Approximate values from a learned model for real and hypothetical materials (not calculations)

[ML-r²SCAN+rVV10] chromium disulfide [P6_3/mmc, no. 194]: ΔHf = -0.7 eV/atom
[ML-r²SCAN] Hf3Be2ZnAl3 [P-62m]: compression modulus = 130 GPa